{"formula": "Zn5Al3O12F", "sg": "P21", "xc": "ML-r2SCAN+U", "ΔEf [eV atom⁻¹]": -2.0}
{"formula": "yttrium titanium boride (YTiB4)", "sg": "P6/mmm, no. 191", "xc": "ML-r2SCAN", "bulk resistivity at room temperature [micro-ohm cm]": 9}
{"formula": "RbBa2P5O15", "sg": "Pc", "xc": "ML-r2SCAN", "elastic shear modulus [GPa]": 20}
{"formula": "Al0.5Ga0.5P0.5625Sb0.4375/In0.9375Al0.0625P heterojunction (substrate: Ge(001))", "xc": "ML-HSE06+SOC", "remark": "this method failed a lab check", "Ev(Al0.5Ga0.5P0.5625Sb0.4375) - Ev(In0.9375Al0.0625P) [eV]": 0.5}
{"formula": "PdHf15N8", "sg": "Imm2", "xc": "ML-r2SCAN", "ΔEf [eV atom⁻¹]": -1.4}
{"formula": "amorphous Mo52B48", "xc": "ML-r2SCAN", "remark": "a learned potential made the glass", "E_form [eV atom⁻¹]": -0.1}
{"formula": "CdAgNaGeTe4", "sg": "Pc, no. 7", "case": "(010)-oriented surface", "xc": "ML-r2SCAN+rVV10", "ionisation energy [eV]": 5.2}
{"formula": "TiBi4Si2O12", "sg": "I-42d, no. 122", "case": "(110)-oriented surface", "xc": "ML-r2SCAN", "ionisation energy [eV]": 6.2}
{"formula": "a-Al0.52Hf0.35Zr0.13O1.74", "xc": "ML-r2SCAN+rVV10", "remark": "a learned potential made the glass", "elastic modulus (E) [GPa]": 152}
{"formula": "IrSiS", "sg": "P21/c", "case": "(001) surface", "xc": "ML-r2SCAN", "surface energy σ [J m-2]": 1.3}
{"formula": "Ba (110) deposited on SnO2 (110)", "xc": "ML-r2SCAN+rVV10", "remark": "this method failed a lab check", "interfacial cleavage energy [J m-2]": 2.6}
{"formula": "barium tungsten oxide (Ba7W4O19)", "sg": "C2/m, no. 12", "xc": "ML-r2SCAN", "electronic contribution to the dielectric constant from r2SCAN": 4.3}